A fitted model's guesses for materials that may not exist (not first-principles results).

We ran ML-r2SCAN on amorphous HfSiO4 with a crystalline TiAlC2 metal gate (remark: a learned potential made the glass; this method failed a lab check) and found that its effective work function (EWF) is 3.9 eV.
When amorphous Al2O3 with a W3Os metal gate is calculated with ML-r2SCAN (remark: a learned potential made the glass; this method failed a lab check), the effective work function (EWF) is 4.2 eV.
We ran ML-r2SCAN on amorphous Al2O3 with a NbHf metal gate (remark: a learned potential made the glass; this method failed a lab check) and found that its effective work function (EWF) is 3.7 eV.
When amorphous SiO2 with a crystalline Ti3NbN4 metal gate is calculated with ML-r2SCAN (remark: a learned potential made the glass; this method failed a lab check), the effective work function (EWF) is 3.5 eV.
We ran ML-r2SCAN on amorphous ZrO2 with a largely disordered InY metal gate, with 7 interfacial O atoms per nm² (remark: a learned potential made the glass; this method failed a lab check) and found that its effective work function (EWF) is 3.6 eV.
When largely disordered Ni3Zr on amorphous Al2O3 with 4.5 O/nm² between them is calculated with ML-r2SCAN (remark: a learned potential made the glass; this method failed a lab check), the effective work function (EWF) is 4.2 eV.
We ran ML-r2SCAN on amorphous HfSiO4 with a crystalline NiW metal gate, with 4.5 interfacial O atoms per nm² (remark: a learned potential made the glass; this method failed a lab check) and found that its effective work function (EWF) is 4.9 eV.
We ran ML-r2SCAN on amorphous Al2O3 with a Ta3Hf metal gate (remark: a learned potential made the glass; this method failed a lab check) and found that its effective work function (EWF) is 3.7 eV.
We ran ML-r2SCAN on amorphous ZrO2 with a Ta3Sb metal gate (remark: a learned potential made the glass; this method failed a lab check) and found that its effective work function (EWF) is 4.1 eV.
When amorphous ZrO2 with a crystalline IrC metal gate is calculated with ML-r2SCAN (remark: a learned potential made the glass; this method failed a lab check), the effective work function (EWF) is 4.5 eV.
We ran ML-r2SCAN on Hf3Pt on amorphous ZrO2 (remark: a learned potential made the glass; this method failed a lab check) and found that its effective work function (EWF) is 3.7 eV.
We ran ML-r2SCAN on amorphous ZrO2 with a CoPb metal gate, with 4.5 interfacial O atoms per nm² (remark: a learned potential made the glass; this method failed a lab check) and found that its effective work function (EWF) is 4.6 eV.
We ran ML-r2SCAN on amorphous Al2O3 with a crystalline Nb3HfC4 metal gate, with 4.5 interfacial O atoms per nm² (remark: a learned potential made the glass; this method failed a lab check) and found that its effective work function (EWF) is 4.1 eV.
When Nb3Hf on amorphous Al2O3 is calculated with ML-r2SCAN (remark: a learned potential made the glass; this method failed a lab check), the effective work function (EWF) is 3.8 eV.
We ran ML-r2SCAN on amorphous Al2O3 with a NbV metal gate (remark: a learned potential made the glass; this method failed a lab check) and found that its effective work function (EWF) is 3.8 eV.
We ran ML-r2SCAN on amorphous HfSiO4 with a MgNb metal gate (remark: a learned potential made the glass; this method failed a lab check) and found that its effective work function (EWF) is 3.7 eV.